compound  space group  system  functional  remark  result
In0.5Al0.5As0.875Sb0.125/Al0.4375Ga0.5625Sb on InAs(110)  -  -  ML-HSE06 with spin–orbit coupling  this method failed a lab check  conduction band discontinuity ΔE_c (positive if higher in Al0.4375Ga0.5625Sb) 0.8 eV
Sr2Zr2Fe2Te3Se3  Cm  -  ML-HSE  -  predicted electronic band gap 0.2 eV
CaCO3(10-14) (R-3c) with an YSi2(001) (I41/amd) overlayer, fit 3  -  -  ML-r2SCAN+rVV10 with HSE06 band edges  this method failed a lab check  n-type Schottky barrier height 3.2 eV
amorphous Si56Y31Mg13 oxide  -  -  ML-r²SCAN  a learned potential made the glass  formation energy -3.2 eV per atom
monoclinic Rb3K2InI6(001) surface  C2/m  from the bulk band edges  ML-r2SCAN+rVV10  -  ionization energy 4.8 eV
triclinic Bi2FeGaO6  P1  -  ML-HSE06, on the structure from r2SCAN+U  -  high-frequency dielectric constant 5.4
orthorhombic CaY2S4(100) surface  Pnma  -  ML-r2SCAN+rVV10  -  ionization energy 5.5 eV
trigonal Sr4Eu3Al3Ge6(0001) surface  P-31m  -  ML-r²SCAN  -  surface formation energy 0.7 J/m2
tetragonal AgBe2GaTe4  I-42m  -  ML-r2SCAN+rVV10  -  lattice contribution to the thermal conductivity at room temperature (directional average, single isotope per element, r2SCAN + BTE) 7 W m-1 K-1
hexagonal Mn2Ni5Pt9  P-6m2  -  ML-r²SCAN  -  E_form -0.2 eV per atom
OsTi electrode on a-Al2O3  -  -  ML-r²SCAN  a learned potential made the glass; this method failed a lab check  effective work function (EWF) 3.9 eV
AgSb0.5Nb0.5O3/K0.5Ag0.5Nb0.75Sb0.25O3 interface, (001) orientation, at the in-plane lattice constant of SrTiO3  -  -  an ML model of a dielectric-dependent hybrid with spin–orbit coupling  this method failed a lab check  conduction band discontinuity ΔE_c (positive if higher in K0.5Ag0.5Nb0.75Sb0.25O3) -0.6 eV
rhombohedral SrCN2  R-3m  Si on the N site  ML-HSE  further charges may be stable  (0/1-) acceptor level above the valence band 2.6 eV
amorphous Si53Sb31N16 oxide  -  -  ML-r2SCAN+rVV10  a learned potential made the glass  E 64 GPa
BL VNiTe5  -  -  ML-r2SCAN+rVV10  this method failed a lab check  separation work 0.37 J/m2
MgGa2 on Ge(111)  -  -  ML-r2SCAN with HSE06 band edges  this method failed a lab check  n-type Schottky barrier height 0.6 eV
Cd(0001) on a bismite-structured Bi2O3(−101) substrate  -  -  ML-r2SCAN+rVV10  this method failed a lab check  work of interfacial separation per unit area 0.5 J/m2
orthorhombic K3Ta2GaPbS12(301) surface  P2221  -  ML-r2SCAN+rVV10  -  surface formation energy 0.3 J/m2
Si0.6Y0.24Ta0.16O1.96 glass  -  -  an ML model of a learned potential  -  volumetric mass density 3.8 g/cc
tetragonal Hf5TaCo2Ru2  P-42m  -  ML-r²SCAN  -  Drude plasma energy ħΩ_p 3.2 eV
amorphous SiO2/HfO2 with an oxide layer of 75% Rb and 25% Ag  -  -  ML-r²SCAN  a learned potential made the glass; this method failed a lab check; the HfO2 is largely crystalline  V_th shift -1.94 V
double perovskite Sr2NdTaO6  -  -  ML-r²SCAN  -  high-frequency dielectric constant 4.1
In0.3125Ga0.6875As/In0.4375Ga0.5625P on In0.375Al0.625Sb(001)  -  -  ML-HSE06 with spin–orbit coupling  this method failed a lab check  valence band discontinuity ΔE_v (positive if higher in In0.3125Ga0.6875As) 0.2 eV
crystalline MgMo on amorphous HfO2 with 7 O/nm² between them  -  -  ML-r²SCAN  a learned potential made the glass; this method failed a lab check  effective work function (EWF) 3.5 eV